ML-r²SCAN predicts that the (30-1) surface plane of calcium bismuth zirconium sulfide CaBi2ZrS6 (C2, #5) has an ionization energy of 5.8 eV.
ML-r²SCAN predicts that the tantalum tin boride Ta5SnB8 (P-6m2, #187) has a predicted VBM–CBM gap of 0.0 eV.
ML-r²SCAN predicts that CaTi2O2(PO4)2 (Fdd2) (remark: without LO-TO splitting) has a maximum zone-center phonon frequency (no LO-TO splitting) of 1130 1/cm.
ML-r²SCAN gives Ag2 Mg2 O5 Si1 (Pm, #6) a clamped-ion dielectric permittivity ε(∞) of 3.7.